Output of a DFT surrogate for possibly hypothetical materials (not calculations)

[ML-r²SCAN] Sr3Sb2O8 [R-3m]: cohesive energy with spin-orbit coupling = 4.9 eV/atom
[ML-r2SCAN+rVV10] strontium tin sulfide Sr5SnS6 [No. 12]: cohesive energy with spin-orbit coupling = 4.7 eV/atom
[ML-r²SCAN] Hf15Cr3As7P6W3 [No. 12]: cohesive energy with spin-orbit coupling = 5.8 eV/atom
[ML-r²SCAN] Na2Sn(NH2)6 [No. 148]: cohesive energy with spin-orbit coupling = 3.4 eV/atom
[ML-r²SCAN] AgSn3 intermetallic [No. 121]: cohesive energy with spin-orbit coupling = 2.8 eV/atom
[ML-r2SCAN+rVV10] potassium rubidium beryllium arsenide K2RbBe3As3 [No. 5]: cohesive energy with spin-orbit coupling = 3.2 eV/atom
[ML-r²SCAN] Nb15Pt intermetallic [No. 221]: cohesive energy with spin-orbit coupling = 6.4 eV/atom
[ML-r²SCAN] Hf5Sb7Au15 [No. 161]: cohesive energy with spin-orbit coupling = 4.1 eV/atom
[ML-r²SCAN] Ca2Ir4Ge3As [P-4m2]: cohesive energy with spin-orbit coupling = 5.1 eV/atom
[ML-r²SCAN] YMgPtCo intermetallic [No. 216]: cohesive energy with spin-orbit coupling = 4.4 eV/atom
[ML-r2SCAN+rVV10] ordered K0.75Rb0.25Br [No. 139]: cohesive energy with spin-orbit coupling = 3.1 eV/atom
[ML-r²SCAN] TaMnGaPt intermetallic [No. 47]: cohesive energy with spin-orbit coupling = 5.1 eV/atom